Machine-learning estimates, not calculations

| Formula | Method | Interface separation energy [J/m2] |
|---|---|---|
| I4/mcm Ta2Si(211) on Pm-3m TbHg(111) | estimated r2SCAN+rVV10 | 2.95 |